Estimates, from a fitted model

# ML-estimated highest optical phonon frequency [cm⁻¹]; ML-estimated bulk modulus K [GPa]; ML-estimated thermal conductivity λ [W/mK]; ML-estimated enthalpy of formation [eV/atom]
EuAl3B4O12: 1324 174 9 -3.13
Dy3Ta4V3O22: 972 116 2.9 -3.11
Ti3ZnO: 519 154 15 -1.29
Br4Cs2Pd (P4/mmm, No. 123): 238 10.5 0.80 -1.44
La0.25Ce0.75CO3F: 1404 103 2.4 -2.96
Pr0.06HgCl0.94: 261 23.2 0.43 -0.80
CoPb2MoO6 (Fm-3m, No. 225): 798 105 1.6 -1.59
CoPtC4O4F3: 1870 17.7 3.2 -1.16